Estimates, from a fitted model

Columns: ML-estimated bulk modulus [GPa]; ML-estimated energy of formation [eV/atom]; ML-estimated maximum zone-centre phonon frequency [cm⁻¹]; ML-estimated thermal conductivity [W/(cm K)]
Dy1.24Sc0.76S3 83 -2.3 360 0.0142
Fe4Ga5O12 191 -2.0 690 0.067
La2TeCl4 44.7 -2.5 260 0.0099
FeTe1.9O0.1 88 -0.22 320 0.0270
Mo0.01W0.99C1.007 399 -0.21 660 1.28
cubic Co3YC (space group Pm-3m) 162 -0.29 550 0.157
BW3 356 -0.18 520 0.300
BaGe2SrO6 77 -2.6 870 0.0196
Cd2CsI5 11.0 -1.0 170 0.00352
HPt 215 0.09 740 0.452
Ba2GeO4 74 -2.8 770 0.0217
ZnNi2P 150 -0.47 390 0.186
NaCl0.94Br0.06 24.8 -2.1 180 0.0393
cubic La0.32Y0.68H3 (space group Fm-3m) 74 -0.62 1600 0.0388
Na2Zn2Ga3As5 43.2 -0.44 270 0.0224
GeBrO 17.3 -1.3 770 0.0257
GaTbO3 188 -3.1 680 0.057
Ti2BN 245 -1.4 760 0.447
Ti3Si0.6Ge0.4C2 173 -0.9 680 0.325
Mg0.05Zr0.95H1.96 114 -0.57 1400 0.242
TiY2I2O4 49.0 -3.1 760 0.0276
Mo3Cu2N 269 -0.12 580 0.127
cubic ZrTaMnLi (space group Im-3m) 107 -0.05 390 0.154
GaNb2As 156 -0.56 320 0.154